Approximate values: calculated results with some random noise added.

The approximate HSE06 (Ansatz, unrelaxed) data give the segregation energy from the bulk for the Ga-doped a-Ti₀.₅₀(Si,Ge)0.50/Si₀.₅Ge₀.₅ contact (wide-cell sample 7, dopant on Ge site 5 in plane 3, with 2 Ge and 2 Si neighbors) as -0.46 eV.
If you need the segregation energy from the bulk for substitutional C on Si site 2 (2 Ti, 2 Ge and 1 Si neighbors) in plane 1 of the amorphous Ti₀.₅₀(Si,Ge)0.50/Si₀.₅Ge₀.₅ interface (sample 13), approximate HSE06 + spin-orbit coupling gives about -0.8 eV.
The approximate r²SCAN (Ansatz, unrelaxed) functional places the segregation energy from the bulk for the B-doped a-Ti₀.₃₃Si₀.₆₇/Si contact (sample 4, dopant on Si site 4 in plane 3, with 4 Si neighbors) at 0.2 eV.
As for substitutional As at the Ge site with 1 Ti and 3 Si neighbours (site 3) in the amorphous layer of the a-Ti₀.₅₀(Si,Ge)0.50/Si₀.₅Ge₀.₅ contact (sample 7), the segregation energy from the bulk with approximate r²SCAN (Ansatz, unrelaxed) comes out at about -0.69 eV.
This section concerns Sb for Si in plane 5 (site 1, with 4 Si as neighbours) at a contact of amorphous Ti0.50Si0.50 on Si, sample 14, whose segregation energy from the bulk in approximate HSE06 + spin-orbit coupling is 0.03 eV.
Here the segregation energy from the bulk for S for Ge in plane 4 (site 3, with 1 Ge and 3 Si as neighbours) at a contact of amorphous Ti0.33(Si,Ge)0.67 on Si0.5Ge0.5, sample 4 is given by approximate HSE06 + spin-orbit coupling as about -0.5 eV.
Density functional theory with approximate r²SCAN (VASP, relaxed) puts the segregation energy from the bulk for Se for Si in plane 3 (site 1, with 2 Ge and 2 Si as neighbours) at a contact of amorphous Ti0.50(Si,Ge)0.50 on Si0.5Ge0.5, wide sample 1 at about -0.78 eV.
Note on the in-film P-on-Si substitution with 7 Ti and 2 Si neighbours at the a-Ti₀.₅₀Si₀.₅₀-on-Si contact (site 19, wide sample 5): segregation energy from the bulk with approximate HSE06 (VASP, unrelaxed) is -0.92 eV.
Q: What is the approximate r²SCAN (VASP, unrelaxed, k points: 8, spin orbit: False) segregation energy from the bulk for the Sb-doped a-Ni₀.₅₀Si₀.₅₀/Si contact (sample 3, dopant on Si site 1 in plane 3, with 4 Si neighbors)? A: -0.49 eV.
[approximate r²SCAN (VASP, unrelaxed, k points: 4)] The segregation energy from the bulk for the Al-doped a-Ti₀.₅₀(Si,Ge)0.50/Si₀.₅Ge₀.₅ junction (dopant in place of Ge at film site 1, adjacent to 5 Ti and 1 Ge, sample 13) is about -0.41 eV.
At the approximate r²SCAN (VASP, unrelaxed) level, the segregation energy from the bulk for an amorphous Ti₀.₅₀Ge₀.₅₀ contact on Ge (sample 1) with As at void site 1 of the film, next to 3 Ti and 5 Ge atoms is about 0.5 eV.
With the approximate r²SCAN (VASP, relaxed) functional, the segregation energy from the bulk for In for Ge in plane 2 (site 3, with 1 Ge and 3 Si as neighbours) at a contact of amorphous Ti0.33(Si,Ge)0.67 on Si0.5Ge0.5, sample 3 works out to about -0.1 eV.
Density functional theory with approximate r²SCAN (VASP, relaxed, spin orbit: False) puts the segregation energy from the bulk for the Sb-for-Si substitution in layer 5 of a-Ti₀.₅₀(Si,Ge)0.50/Si₀.₅Ge₀.₅ interface sample 16 (site 1, NN: 3 Ge + 1 Si) at about -0.52 eV.
Approximate HSE06 + spin-orbit coupling | sample 5 of the junction between amorphous Ti₀.₅₀(Si,Ge)0.50 and the underlying Si₀.₅Ge₀.₅ with one As atom in an interstice of the film (site 2, coordination shell of 2 Ti, 2 Ge and 3 Si) | segregation energy from the bulk | about -1.5 eV
